Estimated by a model fitted to DFT

* tetragonal titanium trialuminide (001)/orthorhombic Rb2Se3 (010): ML-r2SCAN+rVV10 (remark: this method failed a lab check: work of separation) work of separation W_sep 1.45 J m⁻²
* Cmce Ga(100) on Fm-3m Al(111): ML-r2SCAN+rVV10 work of separation W_sep 1.42 J m⁻²